| Compound | Space group | System | Method | Remark | Result |
|---|---|---|---|---|---|
| MnTe(HfO4)2 | P2_1/m | - | ML-r²SCAN+U | - | shear elastic modulus 70 GPa |
| MgSeTe (Te fraction 0.25)/In0.5625Al0.25Ga0.1875As0.8125P0.1875 heterojunction on a (001) GaAs substrate | - | - | ML-HSE06 + SOC | this method failed a lab check | valence-band edge of MgSe0.75Te0.25 above that of In0.5625Al0.25Ga0.1875As0.8125P0.1875 -0.93 eV |
| P63/mmc InGaO3(11-20) on R-3m KPrS2(10-14), fit 2 | - | - | ML-r²SCAN+rVV10 with HSE06 band edges | 4f levels left out | valence-band edge of InGaO3 above that of KPrS2 -1.46 eV |
| CsRbVS3 | C2/m | - | ML-r2SCAN | - | optical dielectric constant 4.01 |
| CoAl(110) on LaOCl(001) (matlockite structure) | - | - | ML-r²SCAN+rVV10 | this method failed a lab check | separation work 0.35 J m⁻² |
| Sc3CoC4/diamond(111) metal-semiconductor junction | - | - | ML-r²SCAN with HSE06 band edges | this method failed a lab check | Ec − EF at the interface 4.23 eV |
| amorphous Zr42Al30Hf28 oxynitride with 50% N | - | - | ML-r²SCAN+rVV10 | a learned potential made the glass | ρ 6.36 g/cm^3 |
| Ni(111)–ZnAl2O4(001) interface | - | - | ML-r²SCAN+rVV10 with HSE06 band edges | - | Ec − EF at the interface 2.71 eV |
| C18H14FNO2 | P-1 | - | ML-HSE06 | - | estimated VBM–CBM gap 3.48 eV |
| Sr2Bi2O2Se3 | C2/m | C on the Bi site | ML-r²SCAN with HSE06 band edges | further charges may be stable | (0/-1) defect level above the top of the valence band 0.52 eV |
| V in Ni at 800 K | - | - | ML-r2SCAN | - | grain-boundary segregation free energy ΔG_seg -0.18 eV |
| In3GaP4 | P-43m | Mg on the In site | ML-HSE06 | further charges may be stable | (0/-1) defect level above the top of the valence band 0.05 eV |
| LiV2O5 | Pmn2_1 | - | ML-r²SCAN+U | without LO-TO splitting | highest phonon wavenumber at q = 0 (without LO–TO splitting) 1020 cm⁻¹ |
| SrSe3 | P-42_1m | Sb on the Se site | ML-r²SCAN+rVV10 with HSE06 band edges | further charges may be stable | (+1/0) defect level above the top of the valence band 0.58 eV |
| film of Ca5P3O12F(0001) on Te2O5(10-1) | - | - | ML-r²SCAN+rVV10 | this method failed a lab check | ideal work of separation (W_sep) 0.86 J m⁻² |
| crystalline NbAg/a-HfO2 gate stack, interfacial oxygen 4.5 nm⁻² | - | - | ML-r2SCAN | a learned potential made the glass; this method failed a lab check | gate electrode EWF 4.15 eV |